Estimated by a model fitted to DFT

sodium(100) (Im-3m)/Sr2ZnN2(001) (I4/mmm) by estimated r2SCAN+rVV10 (remark: this method failed a lab check: work of separation) → separation work 0.52 J/m^2
I-42d CuPN2(110) on R-3 YI3(0001) by estimated r2SCAN+rVV10 → separation work 0.32 J/m^2
Fm-3m Cu(111) on R-3m CsICl2(10-11) by estimated r2SCAN+rVV10 (remark: this method failed a lab check: work of separation) → separation work 1.5 J/m^2
neodymium monotelluride (100) (Fm-3m)/magnesium fluoride (110) (P4_2/mnm) by estimated r2SCAN+rVV10 (remark: this method failed a lab check: work of separation) → separation work 0.69 J/m^2
P4/mmm NbRu(111) on P4/mmm MnPt(110) by estimated r2SCAN+rVV10 → separation work 4.08 J/m^2
cobalt distannide (110) (I4/mcm)/VRh3(111) (Pm-3m) by estimated r2SCAN+rVV10 → separation work 3.33 J/m^2
titanium(10-11) (P6_3/mmc)/zirconium(0001) (P6_3/mmc) by estimated r2SCAN+rVV10 → separation work 3.88 J/m^2
germanium monosulfide (100) (Pnma)/SrCuAs(0001) (P6_3/mmc) by estimated r2SCAN+rVV10 → separation work 0.83 J/m^2
Ir4Si5(001) (P2_1/m)/dimolybdenum carbide (101) (Pbcn) by estimated r2SCAN+rVV10 → separation work 4.6 J/m^2
Nb4AlC3(0001) (P6_3/mmc)/calcium magnesium nitride (10-11) (P-3m1) by estimated r2SCAN+rVV10 (remark: this method failed a lab check: work of separation) → separation work 1.3 J/m^2
tantalum dioxide (100) (P4_2/mnm)/strontium telluride (100) (Fm-3m) by estimated r2SCAN+rVV10 (remark: this method failed a lab check: work of separation) → separation work 0.87 J/m^2
iridium oxide (110) (P4_2/mnm)/Nb2AlC(0001) (P6_3/mmc) by estimated r2SCAN+rVV10 → separation work 5.13 J/m^2
SrSn(010) (Cmcm)/magnesium germanium nitride (100) (Pna2_1) by estimated r2SCAN+rVV10 (remark: this method failed a lab check: work of separation) → separation work 1.53 J/m^2
Pt2Ge3(100) (Pnma)/HgIn(10-14) (R-3m) by estimated r2SCAN+rVV10 → separation work 2.09 J/m^2
technetium(10-10) (P6_3/mmc)/manganese antimonide (10-11) (P6_3/mmc) by estimated r2SCAN+rVV10 → separation work 3.34 J/m^2
bismuth(0001)/hafnium carbide (110) interface by estimated r2SCAN+rVV10 (remark: this method has passed no lab check, and failed one on pairs that react) → ideal work of separation (W_sep) 1.79 J/m^2
YGa2(10-11) (P6/mmm)/scandium chloride (0001) (R-3) by estimated r2SCAN+rVV10 (remark: this method failed a lab check: work of separation) → separation work 0.28 J/m^2
I41md TaAs(103) on Pm-3m HfRu(111) by estimated r2SCAN+rVV10 → separation work 3.39 J/m^2
TiTc(100) (Pm-3m)/silver subfluoride (01-11) (P-3m1) by estimated r2SCAN+rVV10 → separation work 3.09 J/m^2
nickel disilicide (111) (Fm-3m)/cobalt distannide (100) (I4/mcm) by estimated r2SCAN+rVV10 → separation work 1.56 J/m^2
dinickel silicide (100) (Pnma)/YNi2(110) (Fd-3m) by estimated r2SCAN+rVV10 → separation work 4.24 J/m^2
Pm-3m Pd3Sn(111) on Fm-3m ThP(100) by estimated r2SCAN+rVV10 → separation work 2.25 J/m^2
Sb2Te(0001) (P-3m1)/thallium fluoride (100) (Pbcm) by estimated r2SCAN+rVV10 (remark: this method failed a lab check: work of separation) → separation work 0.27 J/m^2
lanthanum monoselenide (100) (Fm-3m)/trinickel diselenide (01-12) (R32) by estimated r2SCAN+rVV10 → separation work 1.17 J/m^2